ML estimates (not simulated directly)

Q: What does ML-HSE06 give for amorphous As97Sc3 oxynitride with 8% N (remark: a learned potential made the glass)?
A: The predicted gap with tail states is 3.84 eV.

Q: What does ML-r2SCAN+D3 give for a-Sb0.44Te0.31Se0.25 (remark: a learned potential made the glass)?
A: The predicted gap without tail states is 1.11 eV.

Task: estimate the ML-r2SCAN+D3 result for a-Si0.37Se0.63 (remark: a learned potential made the glass).
Answer: predicted gap without tail states 2.37 eV

Task: estimate the ML-HSE06 result for amorphous silicon yttrium tantalum oxynitride (Y/(Si+Y+Ta) = 0.39, Ta/(Si+Y+Ta) = 0.22, N/(N+O) = 0.1) (remark: a learned potential made the glass).
Answer: predicted gap with tail states 4.51 eV

Q: What does ML-HSE06 give for amorphous Ge15Sb7Se69S9 (remark: a learned potential made the glass)?
A: The predicted gap without tail states is 2.21 eV.

Q: What does ML-HSE06 give for a-Ga0.27Se0.33S0.4 (remark: a learned potential made the glass)?
A: The predicted gap without tail states is 2.08 eV.

Q: What does ML-HSE06 give for a-Si0.09Sb0.14Te0.77 (remark: a learned potential made the glass)?
A: The predicted gap without tail states is 1.25 eV.

Q: What does ML-r2SCAN give for amorphous Ga64Mn36 oxide (remark: a learned potential made the glass)?
A: The predicted gap with tail states is 2.43 eV.

Q: What does ML-HSE06 give for a-Ge0.28Te0.1S0.62 (remark: a learned potential made the glass)?
A: The predicted gap without tail states is 2.66 eV.

Q: What does ML-HSE06 give for amorphous Ge21Si9Se70 (remark: a learned potential made the glass)?
A: The predicted gap without tail states is 2.43 eV.

Q: What does ML-r2SCAN give for a-Al0.48Si0.21Y0.21Ti0.1O1.655 (remark: a learned potential made the glass)?
A: The predicted gap with tail states is 3.43 eV.

Task: estimate the ML-HSE06 result for amorphous Si47Sc28Mg25 oxide (remark: a learned potential made the glass).
Answer: predicted gap with tail states 5.55 eV

Task: estimate the ML-HSE06 result for a-Ge0.56Si0.07Te0.23O0.14 (remark: a learned potential made the glass).
Answer: predicted gap without tail states 1.55 eV

Task: estimate the ML-HSE06 result for a-As0.07Te0.08Se0.85 (remark: a learned potential made the glass).
Answer: predicted gap without tail states 1.99 eV

Task: estimate the ML-r2SCAN+D3 result for amorphous Sb14As19Si18Te42Se7 (remark: a learned potential made the glass).
Answer: predicted gap without tail states 1.25 eV

Task: estimate the ML-r2SCAN+D3 result for amorphous Ga25Al13Sb10Se52 (remark: a learned potential made the glass).
Answer: predicted gap without tail states 1.89 eV

Q: What does ML-r2SCAN give for amorphous aluminum silicon oxynitride (Si/(Al+Si) = 0.31, N/(N+O) = 0.17) (remark: a learned potential made the glass)?
A: The predicted gap with tail states is 3.55 eV.

Q: What does ML-HSE06 give for amorphous Sc37Si30Al18Y15 oxide (remark: a learned potential made the glass)?
A: The predicted gap with tail states is 5.52 eV.

Q: What does ML-HSE06 give for amorphous Al53Ta38Ti5Si4 oxide (remark: a learned potential made the glass)?
A: The predicted gap with tail states is 4.72 eV.

Task: estimate the ML-HSE06 result for a-Ta0.73Si0.27O2.365 (remark: a learned potential made the glass).
Answer: predicted gap with tail states 4.80 eV

Task: estimate the ML-HSE06 result for amorphous yttrium aluminum oxynitride (Al/(Y+Al) = 0.46, N/(N+O) = 0.23) (remark: a learned potential made the glass).
Answer: predicted gap with tail states 3.88 eV

Q: What does ML-HSE06 give for a-Si0.45Ti0.31Ta0.24O2.12 (remark: a learned potential made the glass)?
A: The predicted gap with tail states is 4.58 eV.

Q: What does ML-r2SCAN+D3 give for a-As0.25Sb0.24S0.51 (remark: a learned potential made the glass)?
A: The predicted gap without tail states is 1.75 eV.

Task: estimate the ML-r2SCAN result for a-Mg0.39Ga0.29Ti0.18Ta0.14O1.535 (remark: a learned potential made the glass).
Answer: predicted gap with tail states 3.42 eV